Within ML-r2SCAN on a learned potential's paths, V_Nb migration in CNb5Pb3 (#193) (path: the easiest) is found to have a diffusion energy barrier of 2.24 eV.